{"compound": "NiAl(110) on Ti-ended Ti3AlC2(0001) (312 MAX structure)", "method": "ML-r²SCAN+rVV10", "remark": "this method failed a lab check", "separation work [J m-2]": 4.16}
{"compound": "KYP2S6", "space_group": "P-1, triclinic", "system": "V_S center", "method": "ML-HSE", "remark": "further charges may be stable", "(−1/0) CTL above the VBM [eV]": 3.02}
{"compound": "R3m InSe(0001) on Pnma BaCu2S2(101)", "method": "ML-r²SCAN+rVV10", "remark": "this method failed a lab check", "ideal work of separation (W_sep) [J m-2]": 0.43}
{"compound": "ML WS2 contacted by Ag(111)", "method": "ML-r²SCAN+rVV10", "work per unit area to rigidly separate the interface [J m-2]": 0.63}